{"formula": "film of Re(0001) [P63/mmc] on Lu2O3(100) [Ia-3]", "xc": "ML-r²SCAN+rVV10 with HSE06 band edges", "remark": "this method failed a lab check", "n-SBH [eV]": 2.18}
{"formula": "Y6Co2Ir", "sg": "C2/m", "case": "(22-3) surface plane", "xc": "ML-r²SCAN", "surface formation energy [J m⁻²]": 1.01}
{"formula": "Fe3Pt/ZnO(0001) interface", "xc": "ML-r²SCAN", "interfacial energy [J m⁻²]": 1.99}
{"formula": "MgTe(10-10) [P63mc]/InP(111)B [F-43m]", "xc": "ML-r²SCAN+rVV10 with HSE06 band edges", "VBO (MgTe relative to InP) [eV]": -0.45}
{"formula": "CrSnSi2Ge5", "sg": "P4mm", "xc": "ML-r²SCAN+rVV10", "estimated band gap Eg [eV]": 0.00}
{"formula": "amorphous silicon aluminum yttrium oxide (Si0.64Al0.2Y0.16O1.82)", "xc": "ML-r²SCAN", "remark": "a learned potential made the glass", "estimated electronic gap counting tail states [eV]": 4.71}
{"formula": "stack of two CuC3PAs4I monolayers", "xc": "ML-r²SCAN+rVV10", "remark": "this method failed a lab check", "energy per unit area required to separate the layers [J m⁻²]": 0.306}
{"formula": "Ag2InBO4", "sg": "I-4", "xc": "ML-HSE", "high-frequency dielectric constant ε∞": 4.40}
{"formula": "junction between LaScO3 and SrSnO3, (001) orientation, at the in-plane lattice constant of YInO3", "xc": "an ML model of a dielectric-dependent hybrid+SOC", "remark": "this method failed a lab check", "CBO (SrSnO3 relative to LaScO3) [eV]": -2.50}
{"formula": "Ni(111)–GeSe monolayer interface", "xc": "ML-r²SCAN+rVV10", "unrelaxed work of adhesion [J m⁻²]": 2.09}
{"formula": "VZn3/Cd2SeTe(001) interface", "xc": "ML-r²SCAN", "interfacial energy [J m⁻²]": 0.72}
{"formula": "K2As", "sg": "P-3m1", "case": "(0001) surface", "xc": "ML-RPBE", "ΔE_ads(CH3) at the RPBE level [eV]": 1.01}
{"formula": "TlLiSiO4", "sg": "P21/c", "case": "(010) surface", "xc": "ML-r²SCAN+rVV10", "ionization potential (IP) [eV]": 7.00}
{"formula": "Ba8AsP3I4", "sg": "R-3m", "xc": "ML-r²SCAN+rVV10", "estimated band gap Eg [eV]": 1.37}
{"formula": "RbCeHgO3", "sg": "Amm2", "xc": "ML-HSE", "estimated band gap Eg [eV]": 1.72}
{"formula": "amorphous Sb11Ge12S77", "xc": "an ML model of a learned potential", "density ρ [g/cm³]": 2.74}